A fitted model's guesses (not simulated directly):

Task: estimate the ML-r²SCAN+U result for a (02-27) slab of CaNiO2 (R-3m, rhombohedral) (from the bulk band edges).
Answer: ionisation energy 4.35 eV

Task: estimate the ML-r²SCAN+rVV10 result for a (301) slab of Ba4La2MgSe10Zr (Pnnm, orthorhombic) (from the bulk band edges).
Answer: ionisation energy 4.87 eV

Q: What does ML-r²SCAN+rVV10 give for the (10-14) surface of P2Te2O (R-3m) (from the bulk band edges)?
A: The ionisation energy is 4.83 eV.

Task: estimate the ML-DFT-HSE06 result for a (310) slab of lithium manganese arsenate (LiMnAsO4) (Cmc21, orthorhombic) (from the bulk band edges).
Answer: ionisation energy 7.04 eV

Task: estimate the ML-DFT-HSE06 result for the (11-20) surface of Cs3AuS2 (R-3c) (from the bulk band edges).
Answer: ionisation energy 3.22 eV

Task: estimate the ML-DFT-r2SCAN result for a (151) slab of AgF4Tl (Cmmm, orthorhombic) (from the bulk band edges).
Answer: ionisation energy 6.90 eV

Q: What does ML-DFT-r2SCAN give for the (001) surface of As3N5 (Cmcm) (from the bulk band edges)?
A: The ionisation energy is 5.91 eV.

Q: What does ML-DFT-HSE06 give for the (001) surface of ZnSb (Pbca) (from the bulk band edges)?
A: The ionisation energy is 4.54 eV.

Q: What does ML-DFT-r2SCAN give for a (101) slab of O3PdSr2 (C2/c, monoclinic) (from the bulk band edges)?
A: The ionisation energy is 3.41 eV.

Q: What does ML-DFT-r2SCAN give for the (10-13) surface of InRhO3 (P63/mmc) (from the bulk band edges)?
A: The ionisation energy is 5.50 eV.

Q: What does ML-DFT-HSE06 give for a (001) slab of CdF2O2Pb2 (C2/m, monoclinic) (from the bulk band edges)?
A: The ionisation energy is 5.96 eV.

Q: What does ML-DFT-HSE06 give for the (001) surface of AgInS2 (I-42d) (from the bulk band edges)?
A: The ionisation energy is 6.44 eV.

Task: estimate the ML-DFT-r2SCAN result for a (1-10) slab of F31Ge16Rh (P1, triclinic) (from the bulk band edges).
Answer: ionisation energy 6.13 eV

Q: What does ML-DFT-HSE06 give for a (010) slab of I6K2Pb (P21/c, monoclinic) (from the bulk band edges)?
A: The ionisation energy is 6.53 eV.

Q: What does ML-DFT-r2SCAN give for the (120) surface of Pb4ZrSi3O12 (P-1) (from the bulk band edges)?
A: The ionisation energy is 6.40 eV.

Task: estimate the ML-DFT-HSE06 result for the (01-15) surface of Ba2NiSeO6 (R-3m) (from the bulk band edges).
Answer: ionisation energy 6.18 eV

Task: estimate the ML-DFT-HSE06 result for a (0001) slab of MnO24Sb6Ti4 (R-3, rhombohedral) (from the bulk band edges).
Answer: ionisation energy 8.40 eV

Task: estimate the ML-DFT-HSE06 result for a (010) slab of Nb2O10Sr5 (Cmc21, orthorhombic) (from the bulk band edges).
Answer: ionisation energy 5.15 eV

Task: estimate the ML-r²SCAN+U result for a (10-1) slab of CoFeO6Si2 (P21/c, monoclinic) (from the bulk band edges).
Answer: ionisation energy 5.83 eV

Task: estimate the ML-DFT-HSE06 result for the (11-20) surface of Sr3CoPtO6 (R-3c) (from the bulk band edges).
Answer: ionisation energy 3.73 eV

Task: estimate the ML-r²SCAN+rVV10 result for a (001) slab of AuSeSrTe2Y (Cmcm, orthorhombic) (from the bulk band edges).
Answer: ionisation energy 4.76 eV

Q: What does ML-DFT-HSE06 give for a (201) slab of As2Cu5Gd6O31Si6 (P21, monoclinic) (from the bulk band edges)?
A: The ionisation energy is 7.79 eV.

Task: estimate the ML-DFT-r2SCAN result for the (10-1) surface of NbVO5 (P21/c) (from the bulk band edges).
Answer: ionisation energy 9.18 eV

Q: What does ML-DFT-r2SCAN give for a (001) slab of Ca3Cr4O16Sr (Cmcm, orthorhombic) (from the bulk band edges)?
A: The ionisation energy is 6.89 eV.